ML-r2SCAN with HSE06 band edges gives Sr on Cs's site in Cs2Li3GaS4 (Ibam) (remark: further charges may be stable) a (+/0) thermodynamic transition level above the valence band edge of 3.67 eV.

ML-r²SCAN predicts that the Mg$_{4}$PNSe (010) surface (Cmcm, no. 63) (from the bulk band edges) has an ionization energy of 4.57 eV.

ML-r2SCAN+rVV10 gives P6/mmm ThNi2(10-11) on P3121 Se(10-10) (remark: this method failed a lab check) an interface separation energy of 3.29 J/m².

ML-r2SCAN+rVV10 gives a Co(0001) coating on Ti-terminated TiB$_{2}$(0001) (remark: this method failed a lab check) a work of interfacial separation per unit area of 5.24 J/m².

ML-HSE06 with spin–orbit coupling predicts that the Cd$_{0.8125}$Hg$_{0.1875}$S–GaSb$_{0.5625}$As$_{0.4375}$ heterointerface, (001) orientation, at the in-plane lattice constant of InP (remark: this method failed a lab check) has a valence band offset (first layer relative to the second layer) of -1.59 eV.

ML-r²SCAN predicts that Ba$_{2}$MgNi$_{2}$Sb$_{3}$Ir$_{2}$ (P$\bar{4}$m2, no. 115) has a compression modulus of 85 GPa.

ML-HSE predicts that PtPb$_{2}$GeO$_{6}$ (P2$_{1}$/c, no. 14) has a static relative permittivity of 37.5.

ML-r2SCAN+rVV10 with HSE06 band edges predicts that ytterbium on the rhodium site (Yb$_\text{Rh}$) in RhAs$_{3}$Se$_{6}$ (P2$_{1}$/m, no. 11) (in the growth that favours it most) (remark: further charges may be stable) has a formation energy ΔE$_{f}$ with the Fermi level at the center of the bandgap of 0.76 eV.

ML-r2SCAN+U gives a neutral O vacancy in Fe17Ti11O42 (P1) (O-rich) a defect formation energy of 4.17 eV.

ML-r²SCAN gives the Pd$_{2}$LaP$_{12}$ (10$\bar{1}$) surface (C2/c, no. 15) a DFT-r2SCAN adsorption energy of atomic hydrogen of -0.39 eV.

ML-r2SCAN+rVV10 gives the Bi$_{2}$S$_{3}$ (20$\bar{1}$) surface (C2/m, no. 12) a specific surface energy of 0.23 J/m².

ML-r²SCAN gives Nb12CuAl3 (Pmmm) a Drude plasma energy ħΩ_p of 3.09 eV.

ML-r²SCAN gives a dilute Cr solute in Pt (Fm-3m) a solution energy relative to the elemental solute of -1.54 eV.

ML-r2SCAN+rVV10 gives Pd$_{2}$Si(0001) grown on rhombohedral Ga$_{2}$O$_{3}$(10$\bar{1}$1) (remark: this method failed a lab check) an interface separation energy of 1.78 J/m².

ML-r2SCAN+rVV10 gives MoSSe monolayer (S side down) supported on Cd(0001) an unrelaxed W$_{sep}$ of 0.51 J/m².

ML-r2SCAN+rVV10 gives K$_{2}$Te$_{2}$O$_{5}$ (P2$_{1}$/c, no. 14) a formation enthalpy of -1.55 eV/atom.